Estimates, from a fitted model

# ML-estimated fundamental band gap [eV]
NaDyP2S6 is 2.7
Cu2ZnSn0.95Ge0.05Se4 is 1.0
TeGeRh is 0.80
HfS1.9Te0.1 is 1.5
RbVSe2O7 is 2.7
CoSbBrO2 is 2.6
Ba0.6Sr0.4TaNO2 is 2.1
Cs2LuKBr6 is 5.7
Tc2Sb3Se3Br11 is 1.4
NaSmSe2 is 2.9
Cu2HgSnS0.4Se3.6 is 0.63
Dy4AlSbS9 is 2.2
Na2HgSi2S6 is 2.9
TlAg3Te2 is 0.54
Ba2ScVO6 is 2.5
CaNa4Sb2 is 1.3